Fm3̄m Xe(100)/R3m MoS₂(0001) was studied in ML-r²SCAN+rVV10 with HSE06 band edges, where its band offset VBM(Xe) − VBM(MoS₂) equals -2.36 eV. Within ML-r²SCAN with HSE06 band edges, a nitrogen-for-oxygen substitution in Ba₂O₄Ti (P2₁/c, No. 14) (remark: further charges may be stable) is found to have a (1+/0) CTL above the VBM of 2.21 eV. Within ML-r²SCAN+U, AlF₆Sc (P1̄, No. 2) is found to have a ΔEf of -3.92 eV/atom. Within ML-r²SCAN with HSE06 band edges, YNi₃ on an InAlAs₂(001) substrate (remark: this method failed a lab check) is found to have an n-type SBH of 0.20 eV. Within ML-r²SCAN with HSE06 band edges, interstitial Te in Sr3C4Te (Immm) (in the growth that favours it most) (remark: further charges may be stable) is found to have a formation energy with the Fermi level at midgap of 2.78 eV. A fluorine-on-oxygen antisite in AsFO (Pnma, No. 62) (in the growth environment that most promotes this defect) was studied in ML-r²SCAN+rVV10 with HSE06 band edges (remark: further charges may be stable), where its formation energy with the Fermi level at midgap equals 1.13 eV. the In₉Rh₃Zn₄(101̄1) surface (P6̄m2, No. 187) was studied in an ML model of the study of adsorption in HSE06+D4 (starting from r²SCAN's structures), where its energy of adsorption of CO from the D4-corrected HSE06 hybrid functional equals -1.61 eV. amorphous Al₀.₈₈Ca₀.₁₂O₁.₄₄ was studied in ML-r²SCAN+rVV10 (remark: a learned potential made the glass), where its E equals 137 GPa. Ba₂Bi₄Ir₃Pd (P4̄m2, No. 115) was studied in ML-DFT-r2SCAN, where its elastic shear modulus equals 23.6 GPa. CaGeV2O8 (C2/m) was studied in ML-DFT-r2SCAN, where its high-frequency relative permittivity equals 3.74. The (110) surface of Pd5Te4 (P2/c) was studied in an ML model of the study of adsorption in HSE06+D4 (starting from r²SCAN+rVV10's structures), where its energy of adsorption of CO from the D4-corrected HSE06 hybrid functional equals -0.89 eV. the PbHfO₃/Ca₀.₅Pb₀.₅SnO₃ heterojunction, coherently strained to (001)-oriented K₀.₅Ag₀.₅TaO₃ was studied in an ML model of a dielectric-dependent hybrid + SOC (remark: this method failed a lab check), where its band offset VBM(PbHfO₃) − VBM(Ca₀.₅Pb₀.₅SnO₃) equals 0.03 eV. Within ML-r²SCAN+rVV10, a Cu(111) coating on La-terminated X1 oxyorthosilicate-type La₂SiO₅(010) (remark: this method failed a lab check) is found to have an ideal work of separation (W_sep) of 0.88 J/m2. Within ML-RPBE, the CoSbTa(100) surface (F4̄3m, No. 216) is found to have an energy of nitrogen adsorption with the revised Perdew–Burke–Ernzerhof (RPBE) functional of -0.99 eV. Nb2AlC on Ge(111) was studied in ML-r²SCAN with HSE06 band edges (remark: this method failed a lab check), where its n-type SBH equals 0.48 eV. C2/c MgGeO₃(110)/Fd3̄m Ge(100) was studied in ML-r²SCAN+rVV10 with HSE06 band edges, where its band offset VBM(MgGeO₃) − VBM(Ge) equals -4.07 eV. Fm3̄m LiBr(110) on top of Pbam Bi₂Al₄O₉(010) was studied in ML-r²SCAN+rVV10 (remark: this method failed a lab check), where its separation work equals 0.44 J/m2. Within ML-DFT-r2SCAN, the BaRu₂Si₂(310) surface (C2/m, No. 12) is found to have an electron work function of 3.51 eV. O₆PtTa₂ (P3̄1m, No. 162) was studied in ML-DFT-r2SCAN, where its elastic shear modulus equals 61 GPa. Within ML-DFT-r2SCAN, AsBaMn₂P (I4mm, No. 107) is found to have an estimated band gap of 0.54 eV. C₁₂H₁₀BrF₃O₃ (R3, No. 146) was studied in ML-r²SCAN+rVV10, where its effective hole mass equals 12.3 m_0. Ba3Sr3As2N2 (Pnma) (at 300 K) was studied in ML-DFT-r2SCAN, where its lattice thermal conductivity without isotope scattering equals 0.88 W/mK. Within ML-DFT-r2SCAN, Eu2MgO4 (P42/ncm) is found to have an estimated band gap of 0.21 eV. Within ML-DFT-r2SCAN, InPO3 (R3m) is found to have an average electron effective mass of 0.61 m_0. Within ML-r²SCAN+U, AlF₃O (P2₁2₁2₁, No. 19) is found to have a bulk modulus B0 of 70 GPa. Fm-3m LaN(100) on R-3m GaGeTe(0001) was studied in ML-r²SCAN+rVV10 with HSE06 band edges, where its band offset VBM(LaN) − VBM(GaGeTe) equals 0.35 eV. Within ML-DFT-r2SCAN, Sc2Zn12IrRh (P4/mmm) is found to have an estimated band gap of 0.00 eV. Within ML-DFT-r2SCAN, Tl2ZnB2O5 (P-1) is found to have an εs of 11.9. the CuF₆Sn(101̄1) surface (R3̄, No. 148) (from the bulk band edges) was studied in ML-DFT-HSE06, where its ionization potential (IP) equals 10.22 eV. the Hg₀.₅₆₂₅Zn₀.₄₃₇₅S/In₀.₅₆₂₅Ga₀.₄₃₇₅As₀.₁₈₇₅P₀.₈₁₂₅ heterojunction, coherently strained to (110)-oriented GaAs was studied in ML-HSE06 + SOC (remark: this method failed a lab check), where its band offset CBM(In₀.₅₆₂₅Ga₀.₄₃₇₅As₀.₁₈₇₅P₀.₈₁₂₅) − CBM(Hg₀.₅₆₂₅Zn₀.₄₃₇₅S) equals 0.84 eV. amorphous Ge₀.₁₇Si₀.₂₇As₀.₅₆ was studied in an ML model of a learned potential, where its ρ equals 4.23 g/cm^3. P6₃mc CdS(101̄0)/P6₃/mmc CaIn₂P₂(0001), coincidence cell 2 was studied in ML-r²SCAN+rVV10 with HSE06 band edges, where its band offset VBM(CdS) − VBM(CaIn₂P₂) equals -1.66 eV.